- BiSnSe (P1): ML-HSE06 hybrid DFT predicted electronic band gap 0.0 eV
- CsGd2CuTe4 (C2/m): ML-HSEsol predicted electronic band gap 1.2 eV
- LaZnF5 (C2/c): ML-HSE06 hybrid DFT predicted electronic band gap 7.6 eV
- Ca4Y2Mg2Sn2S11 (P2/m): ML-HSE06 hybrid DFT predicted electronic band gap 1.7 eV